Approximate values from a learned model for possibly hypothetical materials

## TlAgHfSe$_3$ (thallium silver hafnium selenide) in P1, #1
ML-r2SCAN results
E(VB) − E(VB−1): 0.360 eV

## Cu2CoSn in Fm-3m
ML-r2SCAN results
imaginary part of the interband dielectric function at 1 eV: 20.0

## Ti$_3$NiGa$_3$Si$_2$ (titanium nickel gallium silicide) in P$\bar{6}$2m, #189
ML-r2SCAN results
imaginary part of the interband dielectric function at 3 eV: 17.7

## intermetallic La$_3$Mg$_3$PdCu$_2$ in P$\bar{6}$2m, #189
ML-r2SCAN results
volume-specific absorption cross-section σ$_{abs}$/V of a small sphere in H₂O (400–700 nm): 25.3 μm²/μm³

## intermetallic Ca$_3$PtAu$_3$ in C2/m, #12
ML-r2SCAN results
SOC-corrected cohesive energy: 3.98 eV atom⁻¹

## Y4Ge10Pd7Pt in P-6m2
ML-r2SCAN results
longitudinal sound velocity v$_L$: 4.42 km s⁻¹

## GdCu6 in Pnma
ML-r2SCAN results
stiffness coefficient c$_{12}$: 95 GPa

## intermetallic La$_2$Au$_4$In$_3$Al in P$\bar{4}$m2, #115
ML-r2SCAN results
ω$_p$,max: 5.10 eV

## Na$_2$PSeTe$_2$ in C2/m, #12
ML-r2SCAN results
r2SCAN band gap before spin-orbit correction: 1.25 eV

## P3121 Te(10-10) on Pm-3m CsCl(110)
ML-r2SCAN+rVV10 results
interface dipole (ID): 0.50 eV

## CuInOF3 in Amm2
ML-HSE06 results
estimated min. direct gap: 4.02 eV

## ZnSnS2 in P-3m1
ML-r2SCAN+rVV10 results
mean atomic volume: 22.2 Å3/atom